Estimates for ideal, clean interfaces

tetragonal MnGa(001) deposited on orthorhombic IrSi(010) was studied in ML-predicted r²SCAN+rVV10, where its work of interfacial separation equals 3.82 J m-2.